These calculated values have been blurred a little, so none is exact.

Within the approximate r2SCAN with HSE06 band edges approximation, the p-type SBH for TiRh3 on AlN(10-10) (remark: this method failed its lab check) takes the value about 3.03 eV.
The approximate r2SCAN with hybrid band edges data give the valence-band offset ΔE_v (barrier for holes from SiGe into Zr0.9La0.1O1.95) for an a-Zr0.9La0.1O1.95/SiGe stack (remark: a learned potential made the glass; this method failed its lab check) as about 3.1 eV.
We consider the Hf2Pd–Si(110) interface (remark: this method failed its lab check), for which the approximate r2SCAN with HSE06 band edges p-type SBH is about 1.2 eV.
If approximate r2SCAN with HSE06 band edges is used for Ni2Si on Si(111), with segregated B (remark: this method failed its lab check), the resulting p-type SBH is -0.14 eV.
For an a-Hf0.8Ge0.2O2/Si stack (remark: a learned potential made the glass; this method failed its lab check), we find the approximate r2SCAN with hybrid band edges valence-band offset ΔE_v (barrier for holes from Si into Hf0.8Ge0.2O2) to be about 3.45 eV.
Modelling I-4 Ni3P(101) on top of Pnma SrCaSi(100) (remark: this method failed a lab check: a barrier's change between two metals on one substrate) with approximate r2SCAN+rVV10 with HSE06 band edges, one finds that the p-type SBH is 0.3 eV.
If approximate r2SCAN with HSE06 band edges is used for a-HfO2 with an Y3Ni overlayer (remark: a learned potential made the glass; doubtful), the resulting p-type SBH is 4.8 eV.
The short answer is that the approximate r2SCAN+rVV10 with HSE06 band edges p-type SBH for I4/mmm WSi2(001) on top of Fm-3m Cs2PtCl6(100) (remark: this method failed a lab check: a barrier's change between two metals on one substrate) is 1.6 eV.
[approximate r2SCAN with HSE06 band edges] The p-type SBH for the Os–Ge(110) interface is 0.54 eV.
